Estimates for ideal, clean interfaces

AgYTe2(001) covered by In(001) by estimated r2SCAN+rVV10 (remark: this method failed a lab check: work of separation) → work of separation 0.51 J/m²
Mg2Ge(110) covered by TiRe(100) by estimated r2SCAN+rVV10 (remark: this method failed a lab check: work of separation) → work of separation 2.74 J/m²
YScO3(110) covered by Pd2Si(11-21) by estimated r2SCAN+rVV10 (remark: this method failed a lab check: work of separation) → work of separation 1.42 J/m²
CaF2(110) covered by Cu2GeS3(010) by estimated r2SCAN+rVV10 → work of separation 0.77 J/m²
HfC(110) (rock salt type) with a Cu3Au(111) overlayer by estimated r2SCAN+rVV10 (remark: this method has passed no lab check, and failed one on pairs that react) → work of separation 3.64 J/m²
P-62m TaN(10-10) on P42/mnm CrO2(101) by estimated r2SCAN+rVV10 → work of separation 3.63 J/m²
CaZn2P2(0001) covered by Ta4AlC3(0001) by estimated r2SCAN+rVV10 (remark: this method failed a lab check: work of separation) → work of separation 2.58 J/m²
ZnSnAs2(110) covered by V3B2(201) by estimated r2SCAN+rVV10 (remark: this method failed a lab check: work of separation) → work of separation 2.46 J/m²
C2/m As2Te3(100) on Amm2 BaTiO3(100) by estimated r2SCAN+rVV10 → work of separation 0.3 J/m²
AlN(0001)A covered by Tb(0001) by estimated r2SCAN+rVV10 (remark: this method failed a lab check: work of separation) → work of separation 3.87 J/m²
Fm-3m NiSi2(111) on Pm-3m SrHg(100) by estimated r2SCAN+rVV10 → work of separation 2.18 J/m²
RbI(110) covered by Rh2O3(001) by estimated r2SCAN+rVV10 → work of separation 1.02 J/m²
WB(001) covered by PtSb(10-10) by estimated r2SCAN+rVV10 → work of separation 1.74 J/m²
SrSe(100) covered by Sb2Te3(0001) by estimated r2SCAN+rVV10 → work of separation 0.32 J/m²
Pnma NiSi(001) on I4/mcm Ta2Si(101) by estimated r2SCAN+rVV10 → work of separation 3.74 J/m²
Hf5Ge3(10-10) covered by Zr3Si(110) by estimated r2SCAN+rVV10 → work of separation 4.07 J/m²
ZrTe(10-11) covered by SmRh(110) by estimated r2SCAN+rVV10 → work of separation 2.43 J/m²
LuPd(100) covered by SrNb4O6(001) by estimated r2SCAN+rVV10 → work of separation 2.39 J/m²
Pm-3m VIr3(100) on P63/mcm Sc5Si3(10-10) by estimated r2SCAN+rVV10 → work of separation 5.13 J/m²
Pmmn Cu3Al(001) on R3m NiS(10-11) by estimated r2SCAN+rVV10 → work of separation 2.02 J/m²
MoB(110) (α-MoB type) with a K(110) overlayer by estimated r2SCAN+rVV10 (remark: this method has passed no lab check, and failed one on pairs that react) → work of separation 1.24 J/m²
Cu3VS4(100) covered by Cs2PbCl6(100) by estimated r2SCAN+rVV10 → work of separation 0.49 J/m²
ZrSi(001) covered by PdCoO2(0001) by estimated r2SCAN+rVV10 → work of separation 4.88 J/m²
Mg3P2(110) covered by rhombohedral GeTe(11-20) by estimated r2SCAN+rVV10 → work of separation 0.98 J/m²